Hg0.1875Cd0.125Mg0.6875S/Si1−xGex (x = 0.625) grown on Ge(110)
functional: ML-HSE06 with spin–orbit coupling
remark: this method failed a lab check
conduction band offset of Si0.375Ge0.625 with respect to Hg0.1875Cd0.125Mg0.6875S: 0.15 eV

CdS0.6875Te0.3125/AlAs0.875P0.125 on In0.0815Ga0.9185As(001)
functional: ML-HSE06 with spin–orbit coupling
remark: this method failed a lab check
conduction band offset of AlAs0.875P0.125 with respect to CdS0.6875Te0.3125: 0.71 eV

Al0.5625Ga0.4375As0.875Sb0.125/AlxGa1−xAs (x = 0.6875) grown on In0.375Ga0.625As(001)
functional: ML-HSE06 with spin–orbit coupling
remark: this method failed a lab check
conduction band offset of Al0.6875Ga0.3125As with respect to Al0.5625Ga0.4375As0.875Sb0.125: -0.08 eV

InxGa1−xAs (x = 0.8125)/AlxGa1−xSb (x = 0.875) grown on AlAs0.25Sb0.75(001)
functional: ML-HSE06 with spin–orbit coupling
remark: this method failed a lab check
conduction band offset of Al0.875Ga0.125Sb with respect to In0.8125Ga0.1875As: 1.27 eV

Ge/ZnS1−xSex (x = 0.375) grown on Zn0.25Mg0.75S(001)
functional: ML-HSE06 with spin–orbit coupling
remark: this method failed a lab check
conduction band offset of ZnS0.625Se0.375 with respect to Ge: 0.12 eV

In0.8125Al0.1875As0.625P0.375/InAs0.125P0.875 on InP(110)
functional: ML-HSE06 with spin–orbit coupling
remark: this method failed a lab check
conduction band offset of InAs0.125P0.875 with respect to In0.8125Al0.1875As0.625P0.375: -0.04 eV

ZnxCd1−xSe (x = 0.4375)/In0.625Al0.25Ga0.125P grown on GaAs(001)
functional: ML-HSE06 with spin–orbit coupling
remark: this method failed a lab check
conduction band offset of In0.625Al0.25Ga0.125P with respect to Zn0.4375Cd0.5625Se: 0.63 eV

AlxGa1−xP (x = 0.875)/InxAl1−xP (x = 0.25) grown on GaAs(001)
functional: ML-HSE06 with spin–orbit coupling
remark: this method failed a lab check
conduction band offset of In0.25Al0.75P with respect to Al0.875Ga0.125P: 0.17 eV

In0.125Ga0.875As0.5625P0.4375/GaAs on GaAs(001)
functional: ML-HSE06 with spin–orbit coupling
remark: this method failed a lab check
conduction band offset of GaAs with respect to In0.125Ga0.875As0.5625P0.4375: -0.10 eV

Zn0.375Cd0.3125Mg0.3125Se/GaAs grown on InP(001)
functional: ML-HSE06 with spin–orbit coupling
remark: this method failed a lab check
conduction band offset of GaAs with respect to Zn0.375Cd0.3125Mg0.3125Se: -0.23 eV

AlAs1−xSbx (x = 0.375)/InP grown on AlSb(001)
functional: ML-HSE06 with spin–orbit coupling
remark: this method failed a lab check
conduction band offset of InP with respect to AlAs0.625Sb0.375: -0.50 eV

InxGa1−xAs (x = 0.4375)/GaAs grown on InP(110)
functional: ML-HSE06 with spin–orbit coupling
remark: this method failed a lab check
conduction band offset of GaAs with respect to In0.4375Ga0.5625As: 0.04 eV

Si0.75Ge0.25/Si on GaAs(001)
functional: ML-HSE06 with spin–orbit coupling
remark: this method failed a lab check
conduction band offset of Si with respect to Si0.75Ge0.25: -0.18 eV

In0.875Ga0.125As0.625P0.375/InxGa1−xAs (x = 0.5) grown on InAs(001)
functional: ML-HSE06 with spin–orbit coupling
remark: this method failed a lab check
conduction band offset of In0.5Ga0.5As with respect to In0.875Ga0.125As0.625P0.375: -0.07 eV

In0.375Ga0.625As0.3125P0.6875/AlxGa1−xAs (x = 0.9375) grown on GaAs(001)
functional: ML-HSE06 with spin–orbit coupling
remark: this method failed a lab check
conduction band offset of Al0.9375Ga0.0625As with respect to In0.375Ga0.625As0.3125P0.6875: 0.10 eV

InxAl1−xAs (x = 0.5625)/InxGa1−xAs (x = 0.6875) grown on AlP(001)
functional: ML-HSE06 with spin–orbit coupling
remark: this method failed a lab check
conduction band offset of In0.6875Ga0.3125As with respect to In0.5625Al0.4375As: -0.37 eV